Rough figures, taken from calculations and perturbed at random.

Turning to In0.0625Ga0.9375As/Zn0.6875Mg0.3125Se on GaAs(110) (remark: this method failed a lab check: barrier for electrons), the approximate HSE06 + SOC conduction band step from In0.0625Ga0.9375As to Zn0.6875Mg0.3125Se amounts to about 0.5 eV.
The value we adopt for the approximate HSE06 + SOC conduction band step from In0.4375Al0.375Ga0.1875As to Al0.25Ga0.75As0.6875Sb0.3125 of the In0.4375Al0.375Ga0.1875As/Al0.25Ga0.75As0.6875Sb0.3125 interface (substrate: InP(001)) is 0.23 eV.
The conduction band step from Si0.5625Ge0.4375 to Si0.03125Ge0.96875 that approximate HSE06 + SOC assigns to the SiGe (Ge content 43.75%)/SiGe (Ge content 96.875%) interface (substrate: Si0.25Ge0.75(001)) is about 0.34 eV.
[approximate dielectric-dependent hybrid + SOC] The conduction band step from β-Al0.75Ga1.25O3 to β-Al0.5In0.25Ga1.25O3 for the β-(Al0.375Ga0.625)2O3/β-Al0.5In0.25Ga1.25O3 interface (substrate: β-Ga2O3(−201)) is -0.5 eV.
Approximate HSE06 + SOC | the InAlN (In content 12.5%)/InGaN (In content 12.5%) interface (substrate: GaN(0001)) | conduction band step from In0.125Al0.875N to In0.125Ga0.875N | about -0.73 eV
The approximate HSE06 + SOC conduction band step from In0.0625Ga0.9375Sb to AlSb for the InGaSb (In content 6.25%)/AlSb interface (substrate: InAs0.6875Sb0.3125(110)) is about 0.9 eV.
Estimated conduction band step from La0.5Y0.5Sc0.25In0.75O3 to Ba0.5Ca0.5ZrO3 for La0.5Y0.5Sc0.25In0.75O3/Ba0.5Ca0.5ZrO3 on Ba0.5Ca0.5ZrO3(001) (remark: this method failed a lab check: barrier for electrons) (approximate dielectric-dependent hybrid + SOC): -0.25 eV.
The conduction band step from KTaO3 to PbHf0.5Sn0.5O3 that approximate dielectric-dependent hybrid + SOC assigns to the KTaO3/PbHf0.5Sn0.5O3 interface (substrate: BiInO3(001)) (remark: this method failed a lab check: barrier for electrons) is about 0.8 eV.
The approximate HSE06 + SOC prediction for the conduction band step from In0.1875Al0.125Ga0.6875N to Al0.1875Ga0.8125N of the In0.1875Al0.125Ga0.6875N/AlGaN (Al content 18.75%) interface (substrate: ZnO(0001)) is about 0.5 eV.
Evaluating the conduction band step from In0.1875Al0.8125As0.1875P0.8125 to MgS0.875Te0.125 for the In0.1875Al0.8125As0.1875P0.8125/MgSTe (Te content 12.5%) interface (substrate: MgS(110)) (remark: this method failed a lab check: barrier for electrons) with approximate HSE06 + SOC gives about 0.29 eV.
For the InGaP (In content 31.25%)/GaAs interface (substrate: In0.3125Ga0.6875P(110)), the conduction band step from In0.3125Ga0.6875P to GaAs expected from approximate HSE06 + SOC is -0.1 eV.
The approximate dielectric-dependent hybrid + SOC result for the conduction band step from AgTaO3 to La0.5Bi0.5Al0.25Sc0.75O3 of AgTaO3/La0.5Bi0.5Al0.25Sc0.75O3 on SrTiO3(001) (remark: this method failed a lab check: barrier for electrons) is about 0.95 eV.
Based on approximate dielectric-dependent hybrid + SOC, the conduction band step from β-Al1.5Ga0.5O3 to β-AlIn0.25Ga0.75O3 for the β-(Al0.75Ga0.25)2O3/β-AlIn0.25Ga0.75O3 interface (substrate: β-AlGaO3(010)) is estimated at about -0.78 eV.
As for the KNbO3/BaZr0.5Ge0.5O3 interface (substrate: KNbO3(001)) (remark: this method failed a lab check: barrier for electrons), the conduction band step from KNbO3 to BaZr0.5Ge0.5O3 with approximate dielectric-dependent hybrid + SOC comes out at about 3.0 eV.
We consider the Al0.875Ga0.125As0.1875Sb0.8125/GaAsSb (Sb content 87.5%) interface (substrate: GaSb(110)), for which the approximate HSE06 + SOC conduction band step from Al0.875Ga0.125As0.1875Sb0.8125 to GaAs0.125Sb0.875 is -0.5 eV.
